Task: estimate the ML-r²SCAN+U shifted to the HSE06 gap result for La₆Zr₂Cr₂NiO₁₄ (space group Immm).
Answer: index of refraction at 589 nm 2.45